{"compound": "AlInZnTeSe₃", "space_group": "P1", "system": "at a temperature of 300 K", "method": "ML-r2SCAN+rVV10", "isotopically pure lattice thermal conductivity [W/(m K)]": 6}
{"compound": "P-43m Cu3NbS4(110) on Fm-3m Cu(110), fit 4", "method": "ML-r2SCAN+rVV10", "remark": "this method failed a lab check", "work of separation [J/m²]": 1.6}
{"compound": "Ga₃SbO₇", "space_group": "P1̄", "system": "Te-for-Sb substitution", "method": "ML-r2SCAN with HSE06 band edges", "remark": "further charges may be stable", "transition level above valence band (+1/0) [eV]": 3.3}
{"compound": "Zn₂CdBeP₈(001) slab", "space_group": "C2", "system": "from the bulk band edges", "method": "ML-r2SCAN", "ionization energy [eV]": 4.8}
{"compound": "Ir₂ScRb₄I₈Cl₅", "space_group": "I4/mmm", "method": "ML-r2SCAN+rVV10", "energy of formation [eV/atom]": -1.3}
{"compound": "AgBa2InTe4", "space_group": "I-42m", "system": "neutral Te vacancy, Te-rich", "method": "ML-r2SCAN+rVV10", "defect formation energy [eV]": 2.1}
{"compound": "Pd(111) contact to MoSe₂ monolayer", "method": "ML-r2SCAN+rVV10", "unrelaxed work of separation [J/m²]": 1.3}
{"compound": "MgGeF4", "space_group": "Cm", "method": "ML-HSE06", "estimated band gap [eV]": 5.8}
{"compound": "SiGe (Ge fraction 0.34375)–Si₀.₁₂₅Ge₀.₈₄₃₇₅Sn₀.₀₃₁₂₅ heterointerface, pseudomorphic on Si₀.₈₇₅Ge₀.₁₂₅(001)", "method": "ML-HSE06+SOC", "remark": "this method failed a lab check", "electron barrier from the first layer into the second [eV]": 0.2}
{"compound": "Cr2Te5", "space_group": "Cmcm", "method": "ML-HSE06", "estimated band gap [eV]": 0.0}
{"compound": "Sn₂Zr₃Se₈", "space_group": "C222₁", "method": "ML-r2SCAN+rVV10", "hole mass [m_e]": 0.5}
{"compound": "Rh", "space_group": "Fm-3m", "system": "dilute Zr solute", "method": "ML-r2SCAN", "heat of solution from its element [eV]": -2.3}
{"compound": "GaFeTc", "space_group": "P3m1", "method": "ML-r2SCAN, quasi-harmonic to first order", "mean linear thermal expansion at 300 K by r2SCAN [10⁻⁶/K]": 11}
{"compound": "amorphous B64Al26Te10 oxide", "method": "ML-r2SCAN", "remark": "a learned potential made the glass", "static dielectric constant": 5.3}
{"compound": "Y₃Tl₆Co₂Ge₂Au₃S₁₇", "space_group": "C2", "method": "ML-r2SCAN+rVV10", "hole mass [m_e]": 2.2}
{"compound": "MgMn2Cl6", "space_group": "C2/m", "method": "ML-HSE06", "estimated band gap [eV]": 5.1}